- alumina/largely disordered IrSb interface, interfacial oxygen 4.5 nm⁻²: ML-r²SCAN (remark: a learned potential made the glass; this method failed a lab check) gate electrode EWF 5.31 eV
- alumina/IrW interface: ML-r²SCAN (remark: a learned potential made the glass; this method failed a lab check) gate electrode EWF 4.47 eV
- silica/Sr₃Re interface: ML-r²SCAN (remark: a learned potential made the glass; this method failed a lab check) gate electrode EWF 2.87 eV
- alumina/RePb interface: ML-r²SCAN (remark: a learned potential made the glass; this method failed a lab check) gate electrode EWF 4.16 eV
- hafnium oxide/crystalline Mo₃CrN₄ interface, interfacial oxygen 2 nm⁻²: ML-r²SCAN (remark: a learned potential made the glass; this method failed a lab check) gate electrode EWF 4.56 eV
- hafnium oxide/Sb₃Ir interface: ML-r²SCAN (remark: a learned potential made the glass; this method failed a lab check) gate electrode EWF 4.76 eV
- hafnium oxide/largely disordered PbRu interface, interfacial oxygen 2 nm⁻²: ML-r²SCAN (remark: a learned potential made the glass; this method failed a lab check) gate electrode EWF 4.72 eV
- hafnium oxide/Tl₃In interface: ML-r²SCAN (remark: a learned potential made the glass; this method failed a lab check) gate electrode EWF 3.84 eV
- hafnium oxide/Ti₃Y interface, interfacial oxygen 2 nm⁻²: ML-r²SCAN (remark: a learned potential made the glass; this method failed a lab check) gate electrode EWF 3.38 eV
- hafnium oxide/Pt₃Ba interface: ML-r²SCAN (remark: a learned potential made the glass; this method failed a lab check) gate electrode EWF 3.77 eV
- alumina/In₃Sb interface: ML-r²SCAN (remark: a learned potential made the glass; this method failed a lab check) gate electrode EWF 4.01 eV
- hafnium oxide/LuSi₃ interface: ML-r²SCAN (remark: a learned potential made the glass; this method failed a lab check) gate electrode EWF 3.61 eV